Machine-learning estimates, not calculations

crystal  theory  remark  work of separation [J/m²]
film of cubic Mo₃Si(110) on tetragonal V₈N(110)  ML-r2SCAN+rVV10  -  5.4
film of Au(001) on polar orthorhombic hafnia-structured ZrO₂(100)  ML-r2SCAN+rVV10  this method failed a lab check: a work of adhesion's change between two substrates  0.7
Pm-3m TiRu(110) on P63/mmc Tm(0001)  ML-r2SCAN+rVV10  -  3.63
film of hexagonal Cd(101̄0) on α-Pt₂Si(112)  ML-r2SCAN+rVV10  -  2.37
Pnma LaYO3(100) on F-43m CuI(110)  ML-r2SCAN+rVV10  -  0.96
film of cubic ScPt(111) on cubic ZnSe(110)  ML-r2SCAN+rVV10  this method failed a lab check: work of separation  1.4
P63/mmc Mo2GaC(0001) on Pm-3m VRh3(111)  ML-r2SCAN+rVV10  -  5.46
Cmcm Hf3AlN(001) on P-62m Pd2Si(11-21)  ML-r2SCAN+rVV10  -  3.57
film of Cu₃Au(111) on TaC(001)  ML-r2SCAN+rVV10  this method has passed no lab check, and failed one on pairs that react  2.21
film of cubic TmAu(110) on hexagonal AuSn(101̄1)  ML-r2SCAN+rVV10  -  2.2
Pbcn W2C(101) on Im-3m W(110)  ML-r2SCAN+rVV10  -  5.22
film of fcc Au(111) on SiO₂(001) (P4₁2₁2)  ML-r2SCAN+rVV10  this method failed a lab check: work of separation  0.99
film of orthorhombic Cu₃Ge(001) on bcc Cs(110)  ML-r2SCAN+rVV10  -  1.01
film of orthorhombic K₂PtS₂(001) on orthorhombic Sb₂Se₃(101)  ML-r2SCAN+rVV10  -  0.26
film of MAX-phase Zr₂InN(0001) on tetragonal NbP(001)  ML-r2SCAN+rVV10  -  4.11
film of cubic NaBr(110) on monoclinic Ba₂ZnO₃(010)  ML-r2SCAN+rVV10  -  0.38